Estimates for ideal, clean interfaces

| formula | method | remark | work of separation [J/m²] |
|---|---|---|---|
| P-6m2 MoC(11-20) on Cmce CoGe2(201) | ML-predicted r2SCAN+rVV10 | - | 3.16 |
| Fm-3m CaF2(111) on P-3m1 Nd2O3(01-11) | ML-predicted r2SCAN+rVV10 | - | 1.08 |
| C2/m CuAl (10$\bar{1}$)/Pm$\bar{3}$m PbTiO$_3$ (100) | ML-predicted r2SCAN+rVV10 | this method failed a lab check: work of separation | 1.86 |
| Pnma Ir2Si(001) on Cmcm NiB(110) | ML-predicted r2SCAN+rVV10 | - | 3.92 |
| P6/mmm VB$_2$ (10$\bar{1}$1)/P$\bar{3}$m1 CaMg$_2$N$_2$ (10$\bar{1}$1) | ML-predicted r2SCAN+rVV10 | this method failed a lab check: work of separation | 1.05 |
| Cmcm ZrTe5(010) on R-3m Bi2Se3(0001) | ML-predicted r2SCAN+rVV10 | this method failed a lab check: work of separation | 0.2 |
| Fm-3m CaF2(111) on Immm CsS(010) | ML-predicted r2SCAN+rVV10 | - | 0.27 |
| Pm$\bar{3}$m Ca$_3$SnO (110)/Cmcm InI (010) | ML-predicted r2SCAN+rVV10 | - | 0.77 |